Surrogate-model predictions

1. Fm-3m Ar(110) on Fm-3m K2Se(111): ML-estimated r2SCAN+rVV10 ideal work of separation (W$_{sep}$) 0.07 J m⁻²
2. Pm-3n Mo3Ge(100) on Pm-3n Mo3Si(100): ML-estimated r2SCAN+rVV10 ideal work of separation (W$_{sep}$) 5.14 J m⁻²
3. film of tetragonal TaMoN(001) on rhombohedral Ti$_{5}$Al$_{2}$C$_{3}$(0001): ML-estimated r2SCAN+rVV10 ideal work of separation (W$_{sep}$) 3.54 J m⁻²
4. film of cubic LaZn(110) on tetragonal copper gallium sulfide (110): ML-estimated r2SCAN+rVV10 (remark: this method failed a lab check: work of separation) ideal work of separation (W$_{sep}$) 1.9 J m⁻²
5. film of body-centered cubic sodium(100) on emplectite BiCuS$_{2}$(001): ML-estimated r2SCAN+rVV10 (remark: this method failed a lab check: work of separation) ideal work of separation (W$_{sep}$) 1.06 J m⁻²
6. film of orthorhombic Ag$_{2}$BaSnS$_{4}$(010) on trigonal SrZn$_{2}$P$_{2}$(0001): ML-estimated r2SCAN+rVV10 ideal work of separation (W$_{sep}$) 0.52 J m⁻²
7. film of fcc copper(100) on orthorhombic Pd$_{3}$S(001): ML-estimated r2SCAN+rVV10 ideal work of separation (W$_{sep}$) 2.98 J m⁻²
8. film of cubic FeNi$_{3}$(100) on tetragonal Ta$_{4}$N$_{5}$(001): ML-estimated r2SCAN+rVV10 ideal work of separation (W$_{sep}$) 2.86 J m⁻²
9. Cd(0001) on VC(001) (rock salt structure): ML-estimated r2SCAN+rVV10 (remark: this method has passed no lab check, and failed one on pairs that react) separation work 1.05 J m⁻²
10. P63/mmc C(0001) on I4/mmm Pa(110): ML-estimated r2SCAN+rVV10 ideal work of separation (W$_{sep}$) 0.95 J m⁻²
11. film of orthorhombic BaAg$_{2}$(121) on rhombohedral LaCuO$_{2}$(01$\bar{1}$2): ML-estimated r2SCAN+rVV10 (remark: this method failed a lab check: work of separation) ideal work of separation (W$_{sep}$) 0.89 J m⁻²
12. P63/mmc Ti2AlC(0001) on Pm-3m PrCd(111): ML-estimated r2SCAN+rVV10 ideal work of separation (W$_{sep}$) 2.69 J m⁻²